Formula  Space group  System  Functional  Remark  Result
MgBe2F6  C2/c  fluorine diffusing interstitially, ion charge: -1, path: the easiest  ML-HSE06 on a learned potential's paths  -  migration barrier 0.19 eV
Cs4Rb2Co3Cl12  I-42m  -  ML-r²SCAN+U  -  shear modulus 7.4 GPa
amorphous In43Si22Te22Se13  -  -  ML-r²SCAN+rVV10  a learned potential made the glass  formation energy -0.17 eV/atom
amorphous Hf69Ta20La11 oxide  -  -  ML-r²SCAN+rVV10  a learned potential made the glass  formation energy -3.61 eV/atom
(001) Cs4Ti4Nb8As6ICl13 surface  C2/m  -  ML-r²SCAN+D4  -  work function 2.87 eV
La4CoSb  P21/m  -  ML-r²SCAN  -  formation energy -0.49 eV per atom
MoSeS (molybdenum sulfide selenide)  P-3m1  substitutional niobium impurity at the molybdenum site, at the defect's most favorable μ limit  ML-r²SCAN+rVV10 with HSE06 band edges  further charges may be stable  formation energy with Fermi level in mid gap -0.33 eV
B2O3 (boron trioxide)  Ia-3  native oxygen interstitial  ML-HSE06  further charges may be stable  transition level above valence band (+1/0) 1.04 eV